compound & space group & case & functional & remark & result \\
\hline
Ba5O8 & C2/m & - & ML-r²SCAN, with HSE06's ε∞ & - & static dielectric constant 23.4 \\
GdSeAt & Pmmn & (012) surface & ML-r2SCAN & - & surface energy 0.21 J/m² \\
amorphous W$_{78}$B$_{22}$ & - & - & ML-r2SCAN & a learned potential made the glass & formation energy 0.19 eV/atom \\
amorphous Si$_{0.59}$Y$_{0.37}$Ti$_{0.04}$O$_{1.507}$N$_{0.205}$ & - & - & ML-r2SCAN & a learned potential made the glass & estimated gap with tail states 3.12 eV \\